Au2Bi on H-terminated diamond(110) by ML-r2SCAN with HSE06 band edges (remark: this method failed a lab check) => E<sub>c</sub> − E<sub>F</sub> at the interface 4.91 eV
Nb<sub>4</sub>N<sub>5</sub> contact to Si(001) by ML-r2SCAN with HSE06 band edges (remark: this method failed a lab check) => E<sub>c</sub> − E<sub>F</sub> at the interface 0.59 eV
ScCu on Si(001) by ML-r2SCAN with HSE06 band edges (remark: this method failed a lab check) => E<sub>c</sub> − E<sub>F</sub> at the interface 0.08 eV
TaPd<sub>2</sub> contact to GaN(10-10) by ML-r2SCAN with HSE06 band edges (remark: this method failed a lab check) => E<sub>c</sub> − E<sub>F</sub> at the interface 0.78 eV